Estimates from a network trained on simulations for materials that may not exist

1. In(001)/single-layer GaTe junction: ML-r²SCAN+rVV10 unrelaxed work of adhesion 0.3 J/m²
2. largely disordered CaBa gate electrode on a-ZrO2: ML-r2SCAN (remark: a learned potential made the glass; this method failed a lab check) effective work function of the metal on the dielectric 3.5 eV
3. HfO2(001) (Pbca)/orthorhombic Ag2BaSnS4(001): ML-r²SCAN+rVV10 with HSE06 band edges valence-band offset (HfO2 minus Ag2BaSnS4) -3.4 eV
4. Cs3P6N11 [P4_132], substitutional vanadium on the Cs site: ML-r²SCAN with HSE06 band edges (remark: further charges may be stable) (+/0) charge transition level above the VBM 2.7 eV
5. Sc4AsS3 [Pm-3m]: ML-r2SCAN electron-phonon resistivity at 300 K 25 μΩ·cm
6. CdSe/In0.75Al0.25As0.75Sb0.25 on GaSb(110): ML-HSE06 + SOC (remark: this method failed a lab check) valence-band offset (CdSe minus In0.75Al0.25As0.75Sb0.25) -1.0 eV
7. amorphous Ti38Al34Sn28 oxide: ML-r²SCAN+rVV10 (remark: a learned potential made the glass) Young's modulus 137 GPa
8. intermetallic Co2NiPt3 [Cmmm]: ML-r2SCAN electron-phonon resistivity at 300 K 5 μΩ·cm
9. ordered CdTe0.5Se0.25S0.25 [I-42m], point defect Ir_i: an ML model of the study of a defect (r²SCAN+rVV10, against HSE06's band edges) (remark: further charges may be stable) E_form (mid-gap Fermi level, growth conditions favoring the defect) 3.1 eV
10. Al2O3 (aluminum oxide) [R-3c], point defect Be_Al: an ML model of the study of a defect (r²SCAN, against HSE06's band edges) (remark: further charges may be stable) E_form (mid-gap Fermi level, growth conditions favoring the defect) 0.5 eV
11. K2Np2S5 (potassium neptunium sulfide) [Cmce]: ML-r²SCAN+rVV10 me* 9 m_0
12. Sn solute in Ag at 450 K: ML-r2SCAN intergranular segregation free energy -0.2 eV
13. TiCo3 on ZnSe(001): ML-r2SCAN γ_int 1.1 J/m²
14. amorphous Al0.6Ta0.4O1.16N0.5 on GaN: ML-r²SCAN with hybrid band edges (remark: a learned potential made the glass; this method failed a lab check) conduction-band offset (Al0.6Ta0.4O1.16N0.5 minus GaN) 1.3 eV
15. SrMg3TiN4 (strontium magnesium titanium nitride) [I4_1/a], point defect Ga_Mg: ML-r²SCAN with HSE06 band edges (remark: further charges may be stable) (0/-) charge transition level above the VBM 3.2 eV
16. BiMgSc2O6 (bismuth magnesium scandium oxide) [Cmc2_1]: ML-r2SCAN hole effective mass 6 m_0
17. crystalline Mo3Hf gate electrode on a-ZrO2, interfacial oxygen 7 nm⁻²: ML-r2SCAN (remark: a learned potential made the glass) unrelaxed W_sep 3.3 J/m²
18. intermetallic K4Cd2PbSn [Amm2]: ML-r2SCAN hole effective mass 0.8 m_0
19. K(110)/LaGaO3(120): ML-r²SCAN+rVV10 (remark: this method failed a lab check) ideal work of separation (W_sep) 0.8 J/m²
20. Cu16TcB15S32 [P-4]: ML-r2SCAN incompressibility 115 GPa
21. Ti3InC2 MAX phase: ML-r2SCAN electron-phonon resistivity at 300 K 15 μΩ·cm
22. In7Ga5S18 (indium gallium sulfide) [Cm]: ML-r²SCAN+rVV10 modulus of rigidity (G) 21 GPa
23. Ti2N contact to Ge(110): ML-r²SCAN with HSE06 band edges (remark: this method failed a lab check) Schottky barrier to the conduction band 0.5 eV
24. glassy Sr0.61La0.39OxNy (N/(N+O) = 0.22): ML-r²SCAN with HSE06's shift (remark: a learned potential made the glass; this method failed a lab check) predicted Tauc gap 2.7 eV